Machine-learning estimates, not calculations

At the estimated HSE06 level, P at an Al site next to Re on the Al site in alpha-Al2O3 (space group R-3c) (remark: shallow levels aren't counted) shows a position of the -4/-6 level above the VBM of 7.97 eV.
At the ML-estimated HSE06 level, the Se_O-Ni_i pair in m-HfO2 (remark: shallow levels aren't counted) shows a ε(+4/+2) referenced to the valence band edge of 1.35 eV.
According to ML-predicted HSE06, the V_Si-Mn_i pair in 4H-SiC (space group P63mc) (remark: shallow levels aren't counted) has a ε(0/-1) referenced to the valence band edge of 1.9 eV.
According to ML-HSE06, a complex of a Li_Ga substitution and a Na_Ga substitution in β-Ga2O3 (remark: shallow levels aren't counted) has a thermodynamic -3/-4 level above the valence band of 2.99 eV.
According to estimated HSE06, substitutional Sc on the Zr sublattice paired with W at a Zr site in monoclinic ZrO2 (space group P21/c) (remark: shallow levels aren't counted) has a ε(0/-1) referenced to the valence band edge of 3.74 eV.
According to estimated HSE06, Ga on N's site next to interstitial Cr in wurtzite AlN (remark: shallow levels aren't counted) has a +4/+3 thermodynamic level (from VBM) of 0.63 eV.
According to ML-HSE06, C substituting for Si in the first coordination shell of As at a site normally held by O in α-quartz SiO2 (space group P3221) (remark: shallow levels aren't counted) has a transition level for +3/+2 relative to the VBM of 0.69 eV.